Properties predicted by machine learning.

Calculations on the Y<sub>5</sub>Ge<sub>3</sub>/SiGe(001) metal-semiconductor junction with ML-r2SCAN with HSE06 band edges (remark: this method failed a lab check) yield an electron Schottky barrier of 0.33 eV.